Calculated results with some random noise added

Q: What does approximate HSE06 give for As on B's site next to Be on B's site in cubic BAs in F-43m?
A: The binding energy for E_F pinned at the conduction band's bottom is -0.15 eV.

Task: estimate the approximate r2SCAN result for Be_int in the +2 charge state in Ga2O3 (β-phase).
Answer: migration barrier (along [0 1 0]) 1.05 eV

Q: What does approximate HSE06 give for a complex of an extra, interstitial nitrogen atom and an extra, interstitial nitrogen atom in 4H-SiC (remark: N_i can rearrange into a lower defect)?
A: The binding energy (attraction positive) for N_i(0) + N_i(0) → N_i–N_i(0) is 2.4 eV.

Task: estimate the approximate HSE06 result for the C_O-Ca_Hf pair in baddeleyite-type HfO2.
Answer: complex binding energy, C_O(+2) + Ca_Hf(-2) → C_O–Ca_Hf(0) 1.28 eV

Q: What does approximate r2SCAN give for Hf interstitial, q = +4 in Al2O3 (θ-phase) (remark: The lowest form distorts the whole of the smaller supercell, so paths through it had only the larger one's lighter search; In r2SCAN a form with the displaced host atom further from the guest, or the host further rearranged, lies up to 0.3 eV below the lowest compact form)?
A: The rate-limiting migration barrier (along [0 1 0]) is 1.85 eV.

Task: estimate the approximate HSE06 result for substitutional carbon on the nitrogen sublattice next to the oxygen vacancy in sinoite (Si2N2O).
Answer: ε(-1/-2) above the valence band maximum 6.38 eV

Task: estimate the approximate HSE06 result for a nearest-neighbor pair of a vacancy on the O site and a V_Cu vacancy in cuprite Cu2O (remark: the host may rearrange around v_Cu(0)).
Answer: binding energy for all-neutral constituents -0.12 eV

Q: What does approximate HSE06 give for a nearest-neighbor pair of a C interstitial and an Al atom occupying a Si site in silicon (remark: Al_Si–C_i(+1) can rearrange into a lower defect; Al_Si–C_i can rearrange into a lower defect)?
A: The +1/0 thermodynamic level (from VBM) is 0.75 eV.

Task: estimate the approximate HSE06 result for Al on Ti's site next to Nb on Ti's site in rutile TiO2 in P42/mnm (remark: sensitive to the host's soft mode).
Answer: binding energy for Al_Ti(-1) + Nb_Ti(0) → Al_Ti–Nb_Ti(-1) -0.33 eV

Q: What does approximate HSE06 give for Al on Ga's site next to C on N's site in wurtzite GaN (remark: the host may rearrange around C_N(+3))?
A: The binding energy (positive if they attract) (Al_Ga(0) + C_N(+3) → Al_Ga–C_N(+3)) is 0.11 eV.

Task: estimate the approximate HSE06 result for Mg on Zr's site next to interstitial F in monoclinic ZrO2 (remark: Mg_Zr–F_i(-1) can rearrange into a lower defect; Mg_Zr–F_i can rearrange into a lower defect).
Answer: transition level for -1/-3 relative to the VBM 2.1 eV

Task: estimate the approximate r2SCAN result for As_int in charge state +1 in germanium.
Answer: migration barrier (in all three dimensions) 0.14 eV

Q: What does approximate HSE06 give for Al on the Si site paired with a Hf atom occupying a Si site in beta-Si3N4 in P63/m?
A: The binding energy with pair and constituents neutral is 0.19 eV.

Q: What does approximate HSE06 give for Na in interstitial configuration [+1] in SiO2 (α-quartz)?
A: The migration energy (along [0 0 1]) is 0.44 eV.

Q: What does approximate HSE06 give for the C monovacancy as a nearest neighbour of S substituting for C in diamond (C)?
A: The binding energy for E_F pinned at the valence band's top is 3.7 eV.

Task: estimate the approximate HSE06 result for interstitially diffusing Cl carrying total charge -1 in BN in F-43m (zinc-blende) (remark: The final single points moved r2SCAN's barrier by +0.13 eV, so it depends on the k-points, or on which electronic state a run finds; At the highest saddle the closed shell isn't the lowest electronic state; If the spin changes on the way, to 2 unpaired electrons, the barrier in r2SCAN in the smaller cell could be as low as 2.69 eV).
Answer: long-range migration barrier (in all three dimensions) 2.75 eV